# Estimates from a network trained on simulations for known or invented materials (not simulated directly)

Q: What does ML-r2SCAN+rVV10 give for C$_8$H$_{20}$NiO$_4$P$_2$Se$_4$ [P2$_1$/c]?
A: The CBM effective mass is 13.4 m_0.

Task: estimate the ML-DFT (r2SCAN) result for ordered SrSn$_{0.5}$Si$_{0.5}$ [Amm2].
Answer: formation energy per atom -0.63 eV atom⁻¹

Task: estimate the ML-DFT (r2SCAN) result for Co2Si on 6H-SiC(0001).
Answer: interfacial energy 1.97 J m-2

Q: What does ML-r2SCAN+rVV10 give for the (111) face of TiPt$_2$As [P4/mmm]?
A: The E$_{vac}$ − E$_F$ is 4.70 eV.